Estimated by a model fitted to DFT

Formula	System	Theory	Result
Si-I	nearest-neighbor C_i–Li_i pair	ML-HSE06	binding energy (positive if they attract) (C_i(-1) + Li_i(+1) → C_i–Li_i(0)) 1.21 eV
alpha-quartz GeO2	nearest-neighbor Cd_Ge–Ga_Ge pair	surrogate HSE06	binding energy (positive if they attract) (Cd_Ge(0) + Ga_Ge(-1) → Cd_Ge–Ga_Ge(-1)) 0.73 eV